Neural-network predictions

CuNiPuO4 (copper nickel plutonium oxide) (No. 95), (110) surface; ML-r²SCAN+U; VBM depth below vacuum 5.00 eV
Ag2FeSnSe4 (silver iron tin selenide) (No. 82), (100) surface; ML-r²SCAN+rVV10; VBM depth below vacuum 5.43 eV
NaTaN2 (sodium tantalum nitride) (No. 33), (100) surface; ML-r²SCAN+rVV10; VBM depth below vacuum 3.75 eV
Ba2HfZrS6 (Fm-3m), (110) surface; ML-DFT (r2SCAN); VBM depth below vacuum 5.90 eV
Ce3TiO8 (P4/mmm), (102) surface; ML-DFT (r2SCAN); VBM depth below vacuum 6.59 eV
LuIrO4 (Cmmm), (151) surface; ML-DFT (r2SCAN); VBM depth below vacuum 5.43 eV
Li2CaF4 (lithium calcium fluoride) (No. 91), (110) surface; ML-r²SCAN+U; VBM depth below vacuum 8.06 eV
LaIn2Ga3As6 (lanthanum indium gallium arsenide) (No. 14), (101) surface; ML-r²SCAN+rVV10; VBM depth below vacuum 4.70 eV
Ca7PbBi2O2 (calcium lead bismuth oxide) (No. 139), (103) surface; ML-DFT (r2SCAN); VBM depth below vacuum 2.28 eV
RaLa2O4 (radium lanthanum oxide) (No. 64), (100) surface; ML-DFT (r2SCAN); VBM depth below vacuum 3.87 eV
SnS (tin sulfide) (No. 62), (100) surface; ML-r²SCAN+rVV10; VBM depth below vacuum 4.73 eV
CsNaI2 (cesium sodium iodide) (No. 15), (201) surface; ML-DFT (r2SCAN); VBM depth below vacuum 5.63 eV